Machine-learning estimates, not calculations

Task: estimate the ML-hybrid DFT (HSE06) result for a C_Hf-Nb_Hf pair in monoclinic hafnium(IV) oxide.
Answer: pair binding energy ((C_Hf-Nb_Hf)^{-5} from C_Hf^{-4} + Nb_Hf^{-1}, positive means attraction) 0.03 eV

Q: What does ML-estimated hybrid DFT (HSE06) give for Ca on Ga's site next to Si on N's site in wurtzite GaN [P63mc]?
A: The pair binding energy ((Ca_Ga-Si_N)^{-1} from Ca_Ga^{-1} + Si_N^{0}, positive means attraction) is 0.06 eV.

Q: What does estimated hybrid DFT (HSE06) give for a C_i-Cr_i pair in elemental silicon-I?
A: The pair binding energy ((C_i-Cr_i)^{0} from C_i^{-1} + Cr_i^{+1}, positive means attraction) is 2.08 eV.

Q: What does ML-estimated hybrid DFT (HSE06) give for S on C's site next to interstitial K in 4H-SiC [P63mc]?
A: The pair binding energy ((S_C-K_i)^{+1} from S_C^{0} + K_i^{+1}, positive means attraction) is 0.4 eV.

Task: estimate the estimated hybrid DFT (HSE06) result for a B_Si-N_i pair in alpha-quartz silicon(IV) oxide.
Answer: pair binding energy (neutral defects, positive means attraction) 3.47 eV

Task: estimate the estimated hybrid DFT (HSE06) result for La on Al's site next to interstitial Cu in α-Al2O3 [R-3c].
Answer: pair binding energy (neutral defects, positive means attraction) 0.58 eV

Task: estimate the surrogate hybrid DFT (HSE06) result for a Be_Zr-Nb_Zr pair in m-zirconium(IV) oxide.
Answer: pair binding energy ((Be_Zr-Nb_Zr)^{+1} from Be_Zr^{0} + Nb_Zr^{+1}, positive means attraction) 0.31 eV

Task: estimate the ML-estimated hybrid DFT (HSE06) result for a Cl_O-Mo_Ga pair in beta-gallium sesquioxide [C2/m, #12].
Answer: pair binding energy ((Cl_O-Mo_Ga)^{+1} from Cl_O^{+1} + Mo_Ga^{0}, positive means attraction) 0.02 eV

Q: What does surrogate hybrid DFT (HSE06) give for an I_N-Ta_Al pair in wurtzite aluminium nitride?
A: The pair binding energy ((I_N-Ta_Al)^{0} from I_N^{0} + Ta_Al^{0}, positive means attraction) is 1.65 eV.

Q: What does estimated hybrid DFT (HSE06) give for Fe on Ga's site next to a vacancy of As in zinc-blende GaAs [F-43m]?
A: The pair binding energy ((Fe_Ga-V_As)^{0} from Fe_Ga^{-1} + V_As^{+1}, positive means attraction) is 0.93 eV.

Q: What does surrogate hybrid DFT (HSE06) give for a Si_C-W_C pair in C (carbon) [Fd-3m, #227]?
A: The pair binding energy ((Si_C-W_C)^{-1} from Si_C^{0} + W_C^{-1}, positive means attraction) is -0.34 eV.